MoZn₂NaO₇ [R3m, #160]
functional: ML-r2SCAN
remark: without LO-TO splitting
highest Γ-point phonon frequency: 1017 cm^-1

Cr₃AlMg₂O₈ [R3̄m, #166]
functional: ML-r2SCAN
remark: without LO-TO splitting
highest Γ-point phonon frequency: 704 cm^-1

FeCaP₄O₁₂ [C2/c, #15]
functional: ML-r2SCAN+U
remark: without LO-TO splitting
highest Γ-point phonon frequency: 1329 cm^-1

YCaF₅ [C2/c, #15]
functional: ML-r2SCAN
remark: without LO-TO splitting
highest Γ-point phonon frequency: 493 cm^-1